Estimated by a model fitted to DFT

{"compound": "α-Al2O3", "system": "nearest-neighbour configuration of Cd occupying one Al site and the Ta-on-Al substitution", "method": "ML-HSE06", "association energy for Cd_Al(0) + Ta_Al(+2) → Cd_Al–Ta_Al(+2) [eV]": 0.26}